These calculated values have been blurred a little, so none is exact.

Evaluating the binding energy (isolated defects minus complex) for Fermi energy at the conduction band edge for a nearest-neighbor Bi_{Ge}–B_{Ge} pair in diamond-cubic germanium with approximate HSE06 gives 0.51 eV.
The approximate PBE0 value of the binding energy (isolated defects minus complex) for (F_{O}-Hf_{Y})⁺² from F_{O}⁺¹ + Hf_{Y}⁺¹ for a nearest-neighbor Hf_{Y}–F_{O} pair in cubic yttrium sesquioxide is 0.27 eV.
Estimated binding energy (isolated defects minus complex) for Fermi energy at the conduction band edge for a nearest-neighbor v_{O}–Li_{Mg} pair in B1 magnesium monoxide (approximate HSE06): 0.0 eV.
For a nearest-neighbor Fᵢ–C_{Si} pair in 4H-carborundum (remark: C_Si–F_i can rearrange into a lower defect), the approximate HSE06 binding energy (isolated defects minus complex) for Fermi energy at the conduction band edge is about -0.16 eV.
We consider S on As's site next to Sn on Ga's site in zinc-blende GaAs (F-43m), for which the approximate HSE06 binding energy (isolated defects minus complex) for (S_{As}-Sn_{Ga})⁰ from S_{As}⁺¹ + Sn_{Ga}⁺¹ + 2 e⁻ is about 0.75 eV.
Entry for a nearest-neighbor Zn_{Ga}–Ti_{Ga} pair in beta-gallium sesquioxide: approximate HSE06 binding energy (isolated defects minus complex) for (Ti_{Ga}-Zn_{Ga})⁻¹ from Ti_{Ga}⁰ + Zn_{Ga}⁻¹ = about 0.25 eV.
Entry for a nearest-neighbor Mg_{Zr}–Ca_{Zr} pair in monoclinic zirconium(IV) oxide (No. 14) (remark: the host may rearrange around Ca_Zr–Mg_Zr(-1)): approximate r²SCAN binding energy (isolated defects minus complex) for (Ca_{Zr}-Mg_{Zr})⁻¹ from Ca_{Zr}⁻¹ + Mg_{Zr}⁰ = about 1.15 eV.
Our approximate r²SCAN estimate of the binding energy (isolated defects minus complex) for (Ta_{Hf}-Oᵢ)⁺¹ from Ta_{Hf}⁺¹ + Oᵢ⁰ for a nearest-neighbor Oᵢ–Ta_{Hf} pair in ordered Hf₀.₅Zr₀.₅O₂ (No. 7, ordered alloy) is about 0.15 eV.
If you need the binding energy (isolated defects minus complex) for (Si_{Al}-Si_{Al})⁺² from Si_{Al}⁺¹ + Si_{Al}⁺¹ for Si on Al's site next to Si on Al's site in zinc-blende AlAs (F-43m), approximate HSE06 gives about -0.27 eV.
